Neural-network predictions for known or invented materials (not first-principles results).

With ML-r2SCAN with HSE06 band edges, we obtain for a Nb$_{Ti}$ center in CaTiTeO$_{6}$ [P312] (at the defect's most favorable μ limit) (remark: further charges may be stable) a formation energy (charge +1, Fermi level at VBM) of -1.71 eV. Calculations on N on S's site in Zn4O3S [P-43m] (in the growth that favours it most) with ML-r2SCAN with HSE06 band edges (remark: further charges may be stable) yield a formation energy (charge +1, Fermi level at VBM) of 1.99 eV. Calculations on a F$_{O}$ center in yttrium orthovanadate (YVO$_{4}$) [I4$_{1}$/a] (at the defect's most favorable μ limit) with ML-r2SCAN with HSE06 band edges (remark: further charges may be stable) yield a formation energy (charge +1, Fermi level at VBM) of -2.31 eV. With ML-r2SCAN with HSE06 band edges, we obtain for Si on N's site in Zn5Si2N6 [C2/m] (in the growth that favours it most) (remark: further charges may be stable) a formation energy (charge +1, Fermi level at VBM) of 4.11 eV.